# Neural-network predictions for real and hypothetical materials (not simulated directly)

We ran ML-r2SCAN with HSE06 band edges on a Br$_{\mathrm{S}}$ center in IrSiS (P2$_{1}$/c, #14) (remark: further charges may be stable) and found that its transition level above valence band (+1/0) is 1.61 eV.
When Mg$_{7}$Ag$_{12}$Ga (R3m, #160) is calculated with ML-DFT-r2SCAN, the formation energy is -0.12 eV per atom.
We ran ML-r2SCAN with HSE06 band edges on Zr3Ir on Si(001) (remark: this method failed a lab check) and found that its electron barrier is 0.23 eV.
We ran ML-DFT-r2SCAN on the (111) surface of Ag5Al (Cm) and found that its work function is 4.43 eV.
When LaSc$_{4}$Ga$_{5}$ (P4/mmm, #123) is calculated with ML-DFT-r2SCAN, the plasma frequency is 3.41 eV.
We ran ML-DFT-r2SCAN on TiSi2Ge3N8 (C2/m) and found that its shear modulus is 148 GPa.
We ran ML-DFT-r2SCAN on a Va$_{\mathrm{Sn}}$[0] center in Sr$_{3}$Sn$_{2}$As$_{4}$ (P2$_{1}$/c, #14) (at the Sn-rich extreme) and found that its formation energy is 2.32 eV.
When C$_{4}$H$_{7}$OPIF (P-1, #2) is calculated with ML-r2SCAN+rVV10, the shear modulus is 4.44 GPa.
We ran ML-DFT-r2SCAN on V5Cu4Zn4 (I4/m) and found that its formation energy is -0.02 eV per atom.
When I4/mcm TiSb2(112) on Fm-3m BaF2(110), fit 2 is calculated with ML-r2SCAN+rVV10 (remark: this method failed a lab check), the work of separation is 0.60 J/m².
When MgGa (I4$_{1}$/a, #88) is calculated with ML-DFT-r2SCAN, the estimated band gap is 0.00 eV.
When Sc$_{2}$As$_{2}$C (Cmce, #64) is calculated with ML-DFT-r2SCAN, the formation energy is -0.90 eV per atom.
We ran ML-DFT-PBEsol on a Ca$_{2}$InBiN(001) slab (P4/mmm, #123) and found that its surface energy is 0.68 J/m².
When Fm-3m GeTe(110) on Pnma YF3(010) is calculated with ML-r2SCAN+rVV10 (remark: this method failed a lab check), the work of separation is 0.27 J/m².
We ran ML-r2SCAN+rVV10 on Co$_{3}$NiBi$_{4}$O$_{8}$F$_{4}$ (P4mm, #99) (at a temperature of 300 K) and found that its isotopically pure lattice thermal conductivity is 3.6 W/(m K).
We ran ML-r2SCAN+D3 on melt-quenched amorphous Ge$_{0.1}$As$_{0.43}$S$_{0.47}$ (remark: a learned potential made the glass) and found that its estimated gap without tail states is 1.89 eV.